Compound & Space group & Case & Functional & Remark & Result \\
\hline
KSc27Sb24O6 & P31m & - & ML-r2SCAN+rVV10 & - & heat of formation -1.5 eV atom⁻¹ \\
calcium tetraboride & P4/mbm & - & ML-r²SCAN & - & orientation-averaged linear expansion coefficient α(300 K) 6 ×10⁻⁶ K⁻¹ \\
Mg$_{3}$TeSe$_{2}$ & Cc & tellurium-site fluorine (FTe), in the growth limit that most favours this defect & ML-r2SCAN+rVV10 with HSE06 band edges & further charges may be stable & defect formation enthalpy with the Fermi energy at midgap 1.3 eV \\
MnIO$_{4}$ & P2/c & - & ML-r2SCAN+U & - & heat of formation -1.0 eV atom⁻¹ \\
WO3 & P-1 & (-113) surface & ML-r²SCAN & - & VBM depth below vacuum 8.2 eV \\
Y$_{2}$Sc$_{9}$GaN$_{12}$ & P1 & vacant gallium site (VGa) & ML-r2SCAN with HSE06 band edges & further charges may be stable & charge-state transition level (0/-) referenced to the VBM 0.3 eV \\
IrO$_{2}$ (110) (P4$_{2}$/mnm) contact on RbAlF$_{4}$ (001) (P4/mbm) & - & - & ML-r2SCAN+rVV10 with HSE06 band edges & this method failed a lab check & electron Schottky barrier 5.6 eV \\
Rh$_{2}$B (101) surface & I4/mcm & - & ML-r²SCAN & - & electron work function 4.7 eV \\
Si$_{2}$Se$_{3}$ & Pnma & - & ML-DD-RSH-CAM with spin-orbit coupling & - & predicted band gap 0.9 eV \\
Fe$_{5}$Si$_{3}$H & P6$_{3}$/mcm & - & ML-r²SCAN & - & predicted band gap 0.0 eV \\
Li$_{4}$Ag$_{4}$TeWS$_{2}$O$_{8}$ (010) surface & C2/c & - & ML-r²SCAN & - & VBM depth below vacuum 5.1 eV \\
Rb3SbTe4 & Pnma & - & ML-r2SCAN+rVV10 & - & effective mass of electrons 0.7 m_e \\
Na$_{3}$TaSe$_{4}$ (110) surface & I$\bar{4}$3m & - & ML-r²SCAN & - & VBM depth below vacuum 4.6 eV \\
InOsO4 & P2/c & - & ML-r²SCAN & - & predicted band gap 1.0 eV \\
Al$_{0.25}$In$_{0.75}$As/CdSe heterojunction, strained to GaAs$_{0.125}$Sb$_{0.875}$ (001) & - & - & ML-HSE06 + spin-orbit coupling & this method failed a lab check & valence band offset (In$_{0.75}$Al$_{0.25}$As relative to CdSe) 0.7 eV \\
Si$_{15}$BiF$_{64}$ & P$\bar{4}$3m & - & ML-HSE06 & - & predicted band gap 2.1 eV \\